Neural-network predictions for possibly hypothetical materials.

Sr4Be7ZnO12 [Cmc21] by ML-r²SCAN → modulus of rigidity 73 GPa
Ta6Mo3IrN8 [P4] by ML-r²SCAN → modulus of rigidity 195 GPa
La15Sb6Te5C4 [C2] by ML-r²SCAN+D4 → modulus of rigidity 31.6 GPa
Rb3PaGe2Se6 [C2/m] by ML-r²SCAN+rVV10 → modulus of rigidity 19.1 GPa
MgBe2H6 [P21] by ML-r²SCAN+D4 → modulus of rigidity 18.6 GPa
Ca3MgTe4 [Pmmm] by ML-r²SCAN → modulus of rigidity 26.3 GPa
Ge2PdPtO8 [Fmm2] by ML-r²SCAN → modulus of rigidity 111 GPa
MgAl4Si4Pt15 [F-43m] by ML-r²SCAN+rVV10 → modulus of rigidity 71 GPa
ZrSc6Zn2Ni27Pt3 [P-6m2] by ML-r²SCAN → modulus of rigidity 77 GPa
Fe9Gd2Al [P4/mmm] by ML-r²SCAN → modulus of rigidity 49 GPa
FeNiSb6 [Pn-3] by ML-r²SCAN → modulus of rigidity 61 GPa
Ca16CoPt7I14Br2 [C2/c] by ML-r²SCAN+rVV10 → modulus of rigidity 14.4 GPa
La2NiIn [P4/mmm] by ML-r²SCAN → modulus of rigidity 19.5 GPa
SrSb2Te4 [Pnma] by ML-r²SCAN+rVV10 → modulus of rigidity 15.7 GPa
MnNi3As2 [P4/mmm] by ML-r²SCAN → modulus of rigidity 35.8 GPa
AgHSO5·H2O [C2/c] by ML-r²SCAN+rVV10 → modulus of rigidity 10.6 GPa